This document contains no calculations or measurements, only machine-learned estimates of what each named method would give. Some random noise has been added.

Q: What is the ML-HSE binding energy of the complex (neutral pair from neutral constituents, > 0 is attractive) for the N_Ge–H_i center in diamond-cubic Ge? A: 2.2 eV.
This section concerns one Se atom in place of a host Si atom at the junction of Mg and Si(111) (remark: an idealized interface), whose interfacial segregation energy in ML-r²SCAN is about -2.8 eV.
For a system consisting of the (Pt_{i} + Zn_{i}) complex in zinc-blende Si0.5Ge0.5 (F-43m, long-range-ordered alloy), the ML-HSE complex binding energy for neutral pair from neutral constituents (positive means attraction) is 1.05 eV.
The ML-HSE value of the pair binding energy for a vacancy left by a missing W atom in 1L WS₂ after capturing an added Sc atom on top of the layer (remark: all defects neutral) is 6.2 eV.
As for a vacancy of Ge next to interstitial Pt in diamond-cubic Ge (Fd-3m), the binding energy (positive if they attract) (between neutral defects) with ML-HSE comes out at 3.2 eV.
This section concerns the RuAl(110)/YF₃(001) boundary decorated with 5.7 atoms/nm² of O (remark: this method failed a lab check: a work of adhesion's change between two substrates), whose film-substrate work of separation (including relaxation, with the impurity remaining on the surface where it is more stable) in ML-r2SCAN+rVV10 is 0.9 J/m2.
For the relaxed work of separation of a layer of Pd(111) on a substrate of TiN(110) with O impurities at 1.4e15 cm⁻² sandwiched between them (remark: this method has passed no lab check, and failed one on pairs that react), ML-r2SCAN+rVV10 yields 0.7 J/m2.
The binding energy (neutral pair from neutral constituents, energy released on pairing) for P on O's site next to interstitial Nb in rutile TiO2 (P42/mnm), according to ML-HSE, is 1.64 eV.
ML-r²SCAN segregation energy (minimum dopant energy over interface sites minus its energy within the semiconductor) for the B-on-Si substitution at the interface of Ta (bcc) on Si(110) (remark: an idealized interface): about -0.4 eV.
The value we adopt for the ML-HSE binding energy (positive if they attract) (between neutral defects) of a Re_Si-La_Si pair in zinc-blende Si0.5Ge0.5 (ordered alloy) is 0.94 eV.
For the Cu(111)/NiGe(011) interface after the addition of O at 0.45 monolayer coverage (remark: not checked against measurements), the ML-r²SCAN relaxed separation work is about 1.8 J/m2.
Estimated relaxed work of adhesion for Nb(110) on polar orthorhombic hafnia-structured ZrO₂(100) with 7.8 atoms of F per square nanometre trapped beneath the film (remark: not checked against measurements) (ML-r²SCAN): about 1.4 J/m2.
Evaluating the interface segregation energy (lowest-energy interface site minus semiconductor bulk site) for the Ag_i defect at the Sr₅Ge₃/Si(110) interface (remark: an idealized interface) with ML-r²SCAN gives -2.9 eV.
Note that the ML-r²SCAN minimum segregation energy (interface minus semiconductor interior, at the most favourable site) for the Mn interstitial at the boundary between Si(110) and a film of Sr (remark: an idealized interface) is -2.00 eV.
ML-HSE predicts the Eb (neutral pair from neutral constituents, positive if bound) for Se on N's site next to interstitial vanadium in h-BN (P63/mmc) to be 1.0 eV.
The separation energy per unit area (after relaxation, impurity kept on the side that minimizes the energy) that ML-r²SCAN assigns to the In(101)/ZrSi₂(001) boundary decorated with B at 0.55 monolayer coverage (remark: not checked against measurements) is about 0.8 J/m2.
For Pt(001) bonded to IrO₂(110) with Ti at an areal density of 13.0 nm^-2 in between (remark: this method has passed no lab check, and failed one on pairs that react), ML-r2SCAN+rVV10 gives the impurity-modified work of separation as about 6.1 J/m2.
For a single C interstitial placed at the Re-on-Si(111) interface (remark: an idealized interface), the minimum segregation energy (interface minus semiconductor interior, at the most favourable site) expected from ML-r²SCAN is -2.4 eV.
